Output of a DFT surrogate for possibly hypothetical materials

We ran ML-r2SCAN meta-GGA on a-HfO2 covered by crystalline CaZnN2, with 2 O/nm² at the interface (remark: a learned potential made the glass) and found that its W_sep (unrelaxed) is 3.1 J m-2.
When SnPdCaSe4(100) in I4/mcm, no. 140 is calculated with ML-r2SCAN meta-GGA, the E_vac − E_VBM is 5.8 eV.
We ran ML-r2SCAN meta-GGA on the (001) surface of Ca2BiTaO6 in C2/m (from the bulk band edges) and found that its E_vac − E_VBM is 3.9 eV.
We ran an ML model of a learned potential on amorphous Si0.55Sr0.38Sc0.07Ox and found that its ρ is 3.3 g/cc.
We ran ML-r2SCAN meta-GGA on Lu2ZnB6Ir10Pd3 in Cmmm, no. 65 and found that its estimated band gap is 0.0 eV.
We ran ML-r²SCAN+rVV10 on amorphous Hf0.68P0.32Ox (remark: a learned potential made the glass) and found that its elastic modulus is 100 GPa.
We ran ML-r²SCAN with HSE06 band edges on Sn_In in PaInO4 in P21/c, no. 14 (remark: further charges may be stable) and found that its E(0/+) - E_VBM is 3.8 eV.
We ran ML-r2SCAN meta-GGA on CdCe2PN5 in I4/mcm and found that its effective hole mass is 0.9 mₑ.
We ran ML-r2SCAN meta-GGA on Ga2CuLiS4(110) in I-4, no. 82 and found that its E_vac − E_VBM is 5.6 eV.
When GaP(100) with a Ti2N overlayer is calculated with ML-r2SCAN meta-GGA, the interface energy E_int is 0.8 J m-2.
We ran ML-r2SCAN meta-GGA on amorphous Zr47Si44La9 oxide (remark: a learned potential made the glass) and found that its static relative permittivity is 13.
We ran ML-r²SCAN+rVV10 on C5H4LiNO3Cl in P-1, no. 2 and found that its effective hole mass is 10 mₑ.
We ran ML-r²SCAN+rVV10 with HSE06 band edges on a monoclinic LuNbO4(010)/cubic MgS(100) heterostructure and found that its hole barrier from the film into the substrate is -2.7 eV.
We ran ML-r²SCAN+rVV10 on Ta2Ba3Se8 in P2, no. 3 and found that its effective hole mass is 0.8 mₑ.
When amorphous Sc52As32Ta16 oxide is calculated with ML-r2SCAN meta-GGA (remark: a learned potential made the glass), the formation energy per atom (ΔE_f) is -2.9 eV/atom.
We ran ML-r2SCAN meta-GGA on Ni in Mo at 750 K and found that its Gibbs free energy of grain boundary segregation is -1.2 eV.